crystal	theory	remark	W_sep (unrelaxed) [J m⁻²]
Mn3Ni deposited on a-Al2O3	ML-r2SCAN	a learned potential made the glass	1.86
Pd3Ru deposited on a-Al2O3, with 7 interfacial O atoms per nm²	ML-r2SCAN	a learned potential made the glass	1.71
Ru3Zr on amorphous HfSiO4	ML-r2SCAN	a learned potential made the glass	1.88
largely disordered MgOs deposited on a-HfO2, with 7 interfacial O atoms per nm²	ML-r2SCAN	a learned potential made the glass	4.01
ZrSn deposited on a-ZrO2	ML-r2SCAN	a learned potential made the glass	1.96
Sn3W deposited on a-Al2O3	ML-r2SCAN	a learned potential made the glass	0.40
In3Zr deposited on a-ZrO2	ML-r2SCAN	a learned potential made the glass	1.03
largely disordered IrMg deposited on a-Al2O3	ML-r2SCAN	a learned potential made the glass	3.47
HfTl deposited on a-SiO2	ML-r2SCAN	a learned potential made the glass	0.32
HfNb on amorphous Al2O3	ML-r2SCAN	a learned potential made the glass	3.61
NiTa deposited on a-Al2O3	ML-r2SCAN	a learned potential made the glass	2.37
InW deposited on a-HfO2	ML-r2SCAN	a learned potential made the glass	0.59
Mo3Sn deposited on a-HfO2	ML-r2SCAN	a learned potential made the glass	0.97
Ti3Y on amorphous HfSiO4	ML-r2SCAN	a learned potential made the glass	3.09
GaY on amorphous Al2O3	ML-r2SCAN	a learned potential made the glass	2.74
largely disordered CdPt deposited on a-HfO2, with 7 interfacial O atoms per nm²	ML-r2SCAN	a learned potential made the glass	3.31
largely disordered Al3Lu deposited on a-HfO2, with 7 interfacial O atoms per nm²	ML-r2SCAN	a learned potential made the glass	3.47
largely disordered Al3Lu deposited on a-HfO2	ML-r2SCAN	a learned potential made the glass	2.65
W3Y deposited on a-ZrO2	ML-r2SCAN	a learned potential made the glass	3.64
crystalline AlRe on amorphous Al2O3	ML-r2SCAN	a learned potential made the glass	2.39
crystalline Nb3TiN4 deposited on a-HfO2	ML-r2SCAN	a learned potential made the glass	1.95
CoTc deposited on a-HfSiO4	ML-r2SCAN	a learned potential made the glass	1.40
Sc3Mo deposited on a-SiO2	ML-r2SCAN	a learned potential made the glass	3.53
largely disordered Mg deposited on a-Al2O3	ML-r2SCAN	a learned potential made the glass	1.93
Co3Ca deposited on a-Al2O3	ML-r2SCAN	a learned potential made the glass	2.06
largely disordered Al3Pt deposited on a-HfO2	ML-r2SCAN	a learned potential made the glass	2.45
Ba3Au on amorphous HfSiO4 with 4.5 O/nm² between them	ML-r2SCAN	a learned potential made the glass	2.27
crystalline Nb3TaN4 deposited on a-HfO2, with 4.5 interfacial O atoms per nm²	ML-r2SCAN	a learned potential made the glass	4.51
crystalline HfMoC2 on amorphous ZrO2 with 2 O/nm² between them	ML-r2SCAN	a learned potential made the glass	4.08
Tc3Ti deposited on a-Al2O3, with 4.5 interfacial O atoms per nm²	ML-r2SCAN	a learned potential made the glass	2.53
PtRh deposited on a-HfO2	ML-r2SCAN	a learned potential made the glass	1.64
Ag3Mg deposited on a-ZrO2	ML-r2SCAN	a learned potential made the glass	1.38